A fitted model's guesses for materials that may not exist:

According to ML-r2SCAN+rVV10, a film of Fe(110) on ZrO2(100) (polar orthorhombic hafnia type) (remark: this method failed a lab check) has an interfacial work of separation of 1.93 J/m².

According to ML-r2SCAN with hybrid band edges, the GaN–a-Al0.6In0.4O1.09N0.27 interface (remark: a learned potential made the glass; this method failed a lab check) has a ΔE_c (Al0.6In0.4O1.09N0.27 relative to GaN) of -0.29 eV.

According to ML-r2SCAN+rVV10 with HSE06 band edges, cubic Ta(110) on a hexagonal Al4SiC4(10-10) substrate (remark: this method failed a lab check) has an electron injection barrier of 0.55 eV.

At the ML model of the study of adsorption in HSE06 (starting from r2SCAN's structures) level, a (001)-oriented surface of monoclinic Ag28Zn3Ge5 [Cm, monoclinic] shows a N adsorption energy (HSE06) of 1.91 eV.

At the ML-HSE06 level, a (11-23)-oriented surface of rhombohedral Sm3Co2Nb3O14 [R-3m, rhombohedral] (from the bulk band edges) (remark: 4f levels left out) shows an ionisation energy of 6.50 eV.

According to ML-r2SCAN+rVV10, the HfSiS/single-layer HfS2 contact has an unrelaxed work of separation W_sep of 0.26 J/m².

According to ML-r2SCAN+rVV10, monoclinic ZnWO4(010) with a cubic Na2Te(111) overlayer (remark: this method failed a lab check) has an interfacial work of separation of 0.49 J/m².

According to ML-r2SCAN+rVV10, monoclinic Rb3Sr2Ge3H7 [P21/m, monoclinic] has an estimated energy gap of 1.15 eV.

According to ML-r2SCAN+rVV10 with HSE06 band edges, a vacant Mg site in tetragonal ordered Mg0.5Hg0.5S [P-4m2, tetragonal] (remark: further charges may be stable) has a (−/0) level relative to the valence band maximum of 1.06 eV.

According to ML-r2SCAN+rVV10, bilayer ZnSO3(H2O) (remark: this method failed a lab check) has a work of adhesion of 0.365 J/m².

At the ML-r2SCAN+rVV10 level, amorphous Si–Ge–Mg–O (20.1 at.% Si, 9.2 at.% Ge, 6 at.% Mg and 64.7 at.% O) (remark: a learned potential made the glass) shows a mass density ρ_m of 2.85 g/cc.

According to ML-r2SCAN+rVV10 with HSE06 band edges, a film of Tl(0001) on rhombohedral perovskite-type LaAlO3(11−20) has an electron injection barrier of 1.27 eV.